Predictions of a model fitted to DFT for real and hypothetical materials.

compound; functional; remark; Schottky barrier height for electrons [eV]
Os(101̄0)/1L Bi₂Te₃ contact; ML-r²SCAN+rVV10 with HSE06 band edges; this method failed a lab check; -0.48
monolayer MoTe2 on Sn(101); ML-r²SCAN+rVV10 with HSE06 band edges; this method failed a lab check; 0.57
monolayer SnSe on Re(10-10); ML-r²SCAN+rVV10 with HSE06 band edges; this method failed a lab check; 0.55
PtTe/1L BiOBr contact; ML-r²SCAN+rVV10 with HSE06 band edges; this method failed a lab check; -0.04